amorphous Bi61Sn39 oxide was studied in ML-r2SCAN+rVV10 (remark: a learned potential made the glass), where its mean bond length equals 2.19 Å.

Within ML-r2SCAN+rVV10, amorphous Hf47Mg28Ti17Si8 oxide (remark: a learned potential made the glass) is found to have a mean bond length of 2.03 Å.

amorphous Se48Sb34In18 was studied in ML-r2SCAN+rVV10 (remark: a learned potential made the glass), where its mean bond length equals 2.73 Å.

Within ML-r2SCAN+rVV10, amorphous Al2O3-TiO2-HfO2 (molar ratio 26.6:46.8:26.6) (remark: a learned potential made the glass) is found to have a mean bond length of 1.94 Å.

Within ML-r2SCAN+rVV10, amorphous Si20As24Se56 (remark: a learned potential made the glass) is found to have a mean bond length of 2.35 Å.

amorphous Co55Ga16Ni15B14 was studied in ML-r²SCAN (remark: a learned potential made the glass), where its mean bond length equals 2.46 Å.

Within ML-r2SCAN+rVV10, amorphous Ge40Te36Sn24 (remark: a learned potential made the glass) is found to have a mean bond length of 2.74 Å.

Within ML-r2SCAN+rVV10, amorphous W45Se23Ga22Te10 (remark: a learned potential made the glass) is found to have a mean bond length of 2.69 Å.

Within ML-r²SCAN, amorphous P70Ni24Zr6 (remark: a learned potential made the glass) is found to have a mean bond length of 2.40 Å.

Within ML-r2SCAN+rVV10, amorphous S47Se41Sb12 (remark: a learned potential made the glass) is found to have a mean bond length of 2.33 Å.

Within ML-r2SCAN+rVV10, amorphous La34P27Cu24Ba15 oxide (remark: a learned potential made the glass) is found to have a mean bond length of 2.33 Å.

amorphous Zn44Se44Te12 was studied in ML-r2SCAN+rVV10 (remark: a learned potential made the glass), where its mean bond length equals 2.46 Å.

Within ML-r2SCAN+rVV10, amorphous PbO-Al2O3-TiO2-Nb2O5 (molar ratio 69.3:10.2:17:3.4) (remark: a learned potential made the glass) is found to have a mean bond length of 2.19 Å.

amorphous Co65Al26Si9 was studied in ML-r²SCAN (remark: a learned potential made the glass), where its mean bond length equals 2.55 Å.

Within ML-r2SCAN+rVV10, amorphous ZrO2-Y2O3 (molar ratio 79.5:20.5) (remark: a learned potential made the glass) is found to have a mean bond length of 2.19 Å.

amorphous BaO-B2O3-La2O3 (molar ratio 71.8:14.7:13.5) was studied in ML-r2SCAN+rVV10 (remark: a learned potential made the glass), where its mean bond length equals 2.51 Å.